Learned estimates of DFT results for possibly hypothetical materials (not first-principles results).

compound  space group  system  theory  result
junction between AlxGa1−xAs (x = 0.125) and In0.3125Al0.5Ga0.1875As0.25P0.75 on a (001) GaAs substrate  -  -  ML-HSE06+SOC  estimated band gap Eg of In0.3125Al0.5Ga0.1875As0.25P0.75 2.1 eV
sodium magnesium aluminum fluoride (NaMgAlF6)  Imma, no. 74  -  ML-r2SCAN shifted to the HSE06 gap  direct absorption onset at α = 1 μm⁻¹ 9.6 eV
Sr6InBi(BO3)6  R-3, no. 148  -  ML-r2SCAN+U  estimated volume deformation potential of the band gap aV -1.9 eV
niobium(V) oxide  C2/c, no. 15  H_i center  ML-r2SCAN, against HSE06's band edges  deepest defect level measured from the nearest band edge 0.42 eV
RbNaV2O6  P2/c  at 300 K  ML-r2SCAN  coherences' conductivity κC as a percentage of total lattice thermal conductivity 26
zirconium nickel silicide (Zr4NiSi)  I422, no. 97  -  ML-r2SCAN  density of states at the Fermi level 1.0 per eV per atom
intermetallic Ca5CeNi6  C2/m, no. 12  -  ML-r2SCAN  atomisation energy per atom 3.6 eV atom⁻¹
manganese ruthenium fluoride (MnRuF6)  R-3, no. 148  -  ML-r2SCAN  basal-plane hole effective mass 11 m_e